Surrogate-model predictions

4H-SiC, nearest-neighbour configuration of the Te_Si substitutional defect and the O_i defect | surrogate HSE06 | binding energy (positive if they attract) (Te_Si(+2) + O_i(0) → Te_Si–O_i(+2)) 0.15 eV
monoclinic HfO2 (space group P21/c), substitutional Si on the Hf site as a nearest neighbour of Na on the Hf sublattice | estimated HSE06 | charge-conserving binding energy for Na_Hf(-3) + Si_Hf(0) → Na_Hf–Si_Hf(-3) 1.05 eV
α-quartz SiO2 (space group P3221), complex of Sc substituting for Si and P substituting for Si at nearest-neighbour separation | estimated HSE06 | binding energy (positive if they attract) (Fermi level at the valence band's top) 0.39 eV
silicon, P-on-Si substitution paired with one Na atom in an interstitial position at nearest-neighbour distance | estimated HSE06 | binding energy when E_F lies at the valence band's top -0.54 eV
zinc-blende GaAs (space group F-43m), Cu on Ga's site next to Li on Ga's site | ML-estimated HSE06 | binding energy (positive if they attract) (Fermi level at mid-gap) -0.47 eV
bulk 2H-WSe2, Na in place of one W atom paired with a Ta_W substitution | ML-predicted HSE06 | neutral binding energy 0.79 eV
zinc-blende SiGe (space group F-43m), substitutional Zn on the Si site next to a single Au atom replacing Ge, an ordered alloy | ML-HSE06 | association energy for Au_Ge(-1) + Zn_Si(-2) → Au_Ge–Zn_Si(-3) 0.02 eV
beta-Ga2O3, complex of a Na atom occupying a Ga site and substitutional Si on the Ga sublattice | estimated HSE06 | binding energy for E_F pinned at mid-gap 0.99 eV
theta-Al2O3, Ta_Al-Be_i complex | ML-predicted HSE06 | neutral complex dissociation energy 1.23 eV
wurtzite AlN, nearest-neighbour configuration of O at a site normally held by N and B occupying one Al site | ML-HSE06 | binding energy (positive if they attract) (B_Al(0) + O_N(+1) → B_Al–O_N(+1)) 0.73 eV
orthorhombic Si2N2O, Ge in place of one Si atom next to a P_Si substitution | ML-HSE06 | binding energy (positive if they attract) (Fermi level at the valence band's top) 0.12 eV
monoclinic ZrO2 (space group P21/c), Sc on Zr's site next to interstitial Mn | surrogate HSE06 | binding energy of the complex formed via Sc_Zr(-1) + Mn_i(-1) → Sc_Zr–Mn_i(-2) 0 eV
h-BN (space group P63/mmc), K atom at an interstitial site beside Nb replacing a B atom | estimated HSE06 | binding energy evaluated at the valence band's top -0.8 eV
hafnon, HfSiO4, W_Hf substitution next to a V_Hf vacancy | ML-predicted HSE06 | defect-pair binding energy for W_Hf(0) + v_Hf(-4) → W_Hf–v_Hf(-4) 0.14 eV
wurtzite GaN (space group P63mc), interstitial Co next to interstitial F | ML-estimated HSE06 | binding energy with the Fermi level at the valence band's top 0.45 eV
zinc-blende GaP (space group F-43m), Ge substituting for Ga and Zr occupying one Ga site on neighbouring sites | ML-HSE06 | complex binding energy with E_F at mid-gap -0.28 eV